Estimates from a network trained on simulations for real and hypothetical materials

- Ca₄SrTe₅ in R3̄m, #166: ML-r2SCAN+rVV10 elastic constant (C33) 70 GPa
- Cs2Cd3H8 in C2/m: ML-r2SCAN shifted to the HSE06 gap estimated onset above band gap 0.458 eV